Estimates for ideal, clean interfaces

surrogate r²SCAN+rVV10 predicts that the CuSbS₂(100) (Pnma)/AlNbO₄(201̄) (C2/m) interface has an interfacial work of separation of 0.48 J/m².
surrogate r²SCAN+rVV10 predicts that P21/m PbTi3O7(001) on Fm-3m Cs2ZrCl6(111) has an interfacial work of separation of 0.46 J/m².
surrogate r²SCAN+rVV10 predicts that the CuAl₂(110) (I4/mcm)/Ta₄AlC₃(0001) (P6₃/mmc) interface has an interfacial work of separation of 3.85 J/m².
surrogate r²SCAN+rVV10 gives Fm-3m Al(110) on R-3 CaSnO3(10-14) (remark: this method failed a lab check: work of separation) an interfacial work of separation of 1.98 J/m².
surrogate r²SCAN+rVV10 predicts that the Sn(100) (I4₁/amd)/Sc₂Te₃(001) (Fddd) interface (remark: this method failed a lab check: work of separation) has an interfacial work of separation of 0.54 J/m².
surrogate r²SCAN+rVV10 predicts that the In(101) (I4/mmm)/InAs(110) (F4̄3m) interface (remark: this method failed a lab check: work of separation) has an interfacial work of separation of 0.71 J/m².
surrogate r²SCAN+rVV10 predicts that the ScAlCO(011̄2) (R3̄m)/BaTe₂(112) (I4/mcm) interface has an interfacial work of separation of 0.94 J/m².
surrogate r²SCAN+rVV10 gives the ZrGe₂(021) (Cmcm)/SrCuAs(112̄0) (P6₃/mmc) interface (remark: this method failed a lab check: work of separation) an interfacial work of separation of 1.19 J/m².
surrogate r²SCAN+rVV10 predicts that Co(0001) in contact with MgSiN₂(100) (β-NaFeO2 type) (remark: this method failed its lab check) has an interfacial work of separation of 2.37 J/m².
surrogate r²SCAN+rVV10 gives the Fe₃Al₂Si₄(010) (Cmcm)/Nb₃Si₂(110) (P4/mbm) interface an interfacial work of separation of 4.49 J/m².
surrogate r²SCAN+rVV10 gives P63/mmc Mg(0001) on Pm-3n Nb3Sn(110) an interfacial work of separation of 2.52 J/m².
surrogate r²SCAN+rVV10 predicts that the Cu(111) (Fm3̄m)/TlBiS₂(101̄1) (R3̄m) interface (remark: this method failed a lab check: work of separation) has an interfacial work of separation of 1.29 J/m².
surrogate r²SCAN+rVV10 predicts that the Fe(100) (Im3̄m)/NaYS₂(101̄4) (R3̄m) interface (remark: this method failed a lab check: work of separation) has an interfacial work of separation of 1.3 J/m².
surrogate r²SCAN+rVV10 predicts that the Ru(101̄0) (P6₃/mmc)/LiPd(101̄1) (P6̄m2) interface has an interfacial work of separation of 3.26 J/m².
surrogate r²SCAN+rVV10 predicts that the CoGa₃(111) (P4₂/mnm)/KYS₂(101̄4) (R3̄m) interface (remark: this method failed a lab check: work of separation) has an interfacial work of separation of 0.75 J/m².
surrogate r²SCAN+rVV10 predicts that the TaAs(101) (I4₁md)/PtCoO₂(011̄2) (R3̄m) interface has an interfacial work of separation of 2.72 J/m².
surrogate r²SCAN+rVV10 gives the Ag(111) (Fm3̄m)/SnWO₄(010) (Pnna) interface (remark: this method failed a lab check: work of separation) an interfacial work of separation of 0.62 J/m².
surrogate r²SCAN+rVV10 gives the ZrSi(010) (Cmcm)/Th(100) (Fm3̄m) interface an interfacial work of separation of 2.44 J/m².
surrogate r²SCAN+rVV10 predicts that the TaO₂(100) (P4₂/mnm)/CaCO₃(101̄1) (R3̄c) interface (remark: this method failed a lab check: work of separation) has an interfacial work of separation of 0.87 J/m².
surrogate r²SCAN+rVV10 gives the Dy(0001) (P6₃/mmc)/Cu₃Sn(021) (Pmmn) interface an interfacial work of separation of 2.66 J/m².
surrogate r²SCAN+rVV10 predicts that Cu₃Au(111) in contact with LiAlO₂(100) (γ-LiAlO2 type) (remark: this method failed a lab check: a work of adhesion's change between two substrates) has an interfacial work of separation of 0.56 J/m².
surrogate r²SCAN+rVV10 gives the Y₄C₅(110) (Pbam)/Ru₇B₃(101̄0) (P6₃mc) interface an interfacial work of separation of 3.38 J/m².
surrogate r²SCAN+rVV10 predicts that the Os(0001) (P6₃/mmc)/CsPbF₃(100) (Pm3̄m) interface (remark: this method failed a lab check: work of separation) has an interfacial work of separation of 0.86 J/m².
surrogate r²SCAN+rVV10 predicts that Pm-3m VRh3(111) on Pnma GeS(100) (remark: this method failed a lab check: work of separation) has an interfacial work of separation of 1.84 J/m².
surrogate r²SCAN+rVV10 predicts that the TaC(100) (Fm3̄m)/Ni₂B(101) (I4/mcm) interface has an interfacial work of separation of 3.78 J/m².
surrogate r²SCAN+rVV10 predicts that the LaZn₅(112̄1) (P6/mmm)/NdZn(110) (Pm3̄m) interface has an interfacial work of separation of 2.17 J/m².
surrogate r²SCAN+rVV10 predicts that I4/mmm TiGa3(112) on Pnma Ru2Si(001) has an interfacial work of separation of 3.66 J/m².
surrogate r²SCAN+rVV10 predicts that Nb(110) in contact with OsO₂(101) (rutile type) (remark: this method has passed no lab check, and failed one on pairs that react) has an interfacial work of separation of 4.6 J/m².
surrogate r²SCAN+rVV10 predicts that Al(001) in contact with Sr-terminated SrSnO₃(010) (orthorhombic perovskite type) (remark: this method failed a lab check: a work of adhesion's change between two substrates) has an interfacial work of separation of 1.43 J/m².
surrogate r²SCAN+rVV10 gives the Ir₂Si(001) (Pnma)/LaZn(100) (Pm3̄m) interface an interfacial work of separation of 3.52 J/m².
surrogate r²SCAN+rVV10 predicts that C2/m Hf2Te(001) on Cmcm HfGe2(010) has an interfacial work of separation of 1.76 J/m².
surrogate r²SCAN+rVV10 gives the TaSi₂(0001) (P6₄22)/LiTl(111) (Pm3̄m) interface an interfacial work of separation of 1.95 J/m².